{"compound": "Al0.8Sc0.12Nb0.08O1.58 glass", "method": "ML-r2SCAN+rVV10", "remark": "a learned potential made the glass", "Young's modulus of elasticity [GPa]": 150}
{"compound": "SrNbWO6 (0 0 1)", "space_group": "Pnma", "method": "ML-r2SCAN", "E_vac − EF [eV]": 3.55}
{"compound": "WC(11-20) contact to GeSe(100), lattice match 2", "method": "ML-r2SCAN+rVV10 with HSE06 band edges", "remark": "this method failed a lab check", "n-type Schottky barrier height [eV]": 0.48}
{"compound": "ScCuS2 (1 0 0)", "space_group": "Pnma", "method": "ML-r2SCAN", "E_surf [J/m²]": 0.56}
{"compound": "silicon aluminum magnesium strontium oxynitride glass (Al/(Si+Al+Mg+Sr) = 0.23, Mg/(Si+Al+Mg+Sr) = 0.23, Sr/(Si+Al+Mg+Sr) = 0.12, N/(N+O) = 0.61)", "method": "ML-r2SCAN", "remark": "a learned potential made the glass", "DC dielectric constant": 10.0}
{"compound": "FeP4O12", "space_group": "P-1", "system": "temperature: 300", "method": "ML-r2SCAN", "lattice contribution to the thermal conductivity at room temperature (directional average, single isotope per element, r2SCAN + BTE) [W m-1 K-1]": 2.28}
{"compound": "MgHgS2", "space_group": "R3m", "method": "ML-r2SCAN+rVV10", "remark": "without LO-TO splitting", "maximum zone-center phonon frequency (no LO-TO splitting) [cm-1]": 339}
{"compound": "C18H26F12HgGe2P2S2", "space_group": "P-1", "method": "ML-r2SCAN+rVV10", "estimated band gap Eg [eV]": 3.21}
{"compound": "In0.3125Ga0.6875As0.375Sb0.625/AlSb, strained to GaSb (001)", "method": "ML-HSE06 + SOC", "remark": "this method failed a lab check", "valence band discontinuity ΔEv (positive if higher in In0.3125Ga0.6875As0.375Sb0.625) [eV]": 0.30}
{"compound": "Fe3Ni6Ga", "space_group": "P4/mmm", "method": "ML-r2SCAN", "plasma frequency ωp [eV]": 5.29}
{"compound": "Sr2SnO4(001) [I4/mmm] covered by CsF(100)", "method": "ML-r2SCAN+rVV10 with HSE06 band edges", "valence band discontinuity ΔEv (positive if higher in CsF) [eV]": -2.65}
{"compound": "lanthanum strontium silicon oxynitride glass (Sr/(La+Sr+Si) = 0.29, Si/(La+Sr+Si) = 0.27, N/(N+O) = 0.14)", "method": "an ML model of a learned potential", "density ρ [g cm⁻³]": 4.92}
{"compound": "Al4Ga4BP9 (3 1 1)", "space_group": "P-43m", "method": "ML-RPBE", "energy of hydrogen adsorption with the revised Perdew–Burke–Ernzerhof (RPBE) functional [eV]": -0.14}
{"compound": "BaZnOS", "space_group": "Pca2_1", "system": "neutral oxygen vacancy, under oxygen-rich conditions", "method": "ML-r2SCAN", "defect formation enthalpy ΔHf [eV]": 4.67}
{"compound": "Zn12Cu3Sb6SF5", "space_group": "Pm", "system": "(010) surface", "method": "ML-r2SCAN", "E_vac − EF [eV]": 4.57}
{"compound": "β-Al1.5Ga0.5O3/β-AlGaO3, strained to β-Al0.25In0.25Ga1.5O3 (001)", "method": "an ML model of a dielectric-dependent hybrid + SOC", "remark": "this method failed a lab check", "valence band discontinuity ΔEv (positive if higher in β-Al1.5Ga0.5O3) [eV]": -0.16}
{"compound": "amorphous Ge31As19In10Se40", "method": "ML-r2SCAN", "remark": "a learned potential made the glass", "DC dielectric constant": 19.4}
{"compound": "Ba5HfTe3Se3S", "space_group": "Pmc2_1", "method": "ML-r2SCAN+rVV10", "formation energy per atom [eV per atom]": -2.07}
{"compound": "NbC/α-Ga2O3(0001)", "method": "ML-r2SCAN with HSE06 band edges", "remark": "this method failed a lab check", "n-type Schottky barrier height [eV]": 0.42}
{"compound": "double-layer GeBi2Te4", "method": "ML-r2SCAN+rVV10", "remark": "this method failed a lab check", "W_sep [J/m²]": 0.314}
{"compound": "Mg2PdH4", "space_group": "C2/c", "system": "T/K = 300", "method": "ML-r2SCAN", "lattice thermal conductivity κl in the absence of isotopic disorder [W m-1 K-1]": 2.44}
{"compound": "LiBaSb (0 0 1)", "space_group": "Pnma", "system": "from the bulk band edges", "method": "ML-r2SCAN", "ionisation energy [eV]": 2.19}
{"compound": "MgV2Ni9", "space_group": "P4/mmm", "method": "ML-r2SCAN", "shear modulus μ [GPa]": 104}
{"compound": "PrPdAl", "space_group": "Pnma", "method": "ML-r2SCAN", "bulk modulus B0 [GPa]": 88}